Machine-learning estimates, not calculations

α-quartz SiO2, single Na atom replacing Si and As substituting for Si on neighbouring sites | estimated HSE06 | binding energy for all-neutral constituents 4.51 eV
quartz-type GeO2, B on the Ge sublattice with P on the Ge sublattice as its nearest neighbour | ML-HSE06 | defect-pair binding energy for B_Ge(0) + P_Ge(+1) → B_Ge–P_Ge(+1) 0.28 eV
ferroelectric orthorhombic HfO2, P substituting for O and Y occupying one Hf site side by side | surrogate HSE06 | complex binding energy for total charge 0 0.33 eV
4H-SiC (space group P63mc), first-neighbour pair formed by Ga occupying one C site and the F_i defect | ML-estimated HSE06 | binding energy for E_F pinned at the conduction band's bottom -0.1 eV